Bi2MnHfS6 (Pmn21, No. 31), (120) surface; ML-RPBE; adsorption energy of H by RPBE: 0.37 eV
Co3AlC (Pm-3m, No. 221), neutral Al vacancy (VAl), Al-rich; ML-r²SCAN; defect formation energy: 3.05 eV
amorphous Ge0.15Sb0.69Te0.16; ML-r²SCAN (remark: a learned potential made the glass); static dielectric constant: 40.7
double-layer BiCl2; ML-r2SCAN+rVV10 (remark: this method failed a lab check); work of separation: 0.200 J/m²
KTa0.75Sb0.25O3/CaZrO3 heterojunction, (001) orientation, at the in-plane lattice constant of K0.5Ag0.5Ta0.5Nb0.5O3; an ML model of a dielectric-dependent hybrid + spin-orbit coupling (remark: this method failed a lab check); electron barrier from the first layer into the second: 2.10 eV
In (101)/1L-MoSSe (S side down) contact; ML-r2SCAN+rVV10 with HSE06 band edges (remark: this method failed a lab check); electron barrier: 0.18 eV
Mg5TeMoO9 (Pnma, No. 62); ML-r2SCANh; static permittivity: 12.4
In2AsP (001) contacted by Mo5Si3; ML-r2SCAN with HSE06 band edges (remark: this method failed a lab check); electron barrier: 0.00 eV